Properties predicted by machine learning for possibly hypothetical materials.

ML-HSE06 + spin-orbit coupling run on InAs0.75P0.25/Al0.5Ga0.5As on InAs0.5P0.5(110) (remark: this method failed a lab check) finished: conduction band offset (Al₀.₅Ga₀.₅As relative to InAs₀.₇₅P₀.₂₅) = 0.42 eV
ML-HSE06 + spin-orbit coupling run on GaSb/Hg0.1875Cd0.5Mg0.3125S on GaAs(001) (remark: this method failed a lab check) finished: conduction band offset (Hg₀.₁₈₇₅Cd₀.₅Mg₀.₃₁₂₅S relative to GaSb) = -0.57 eV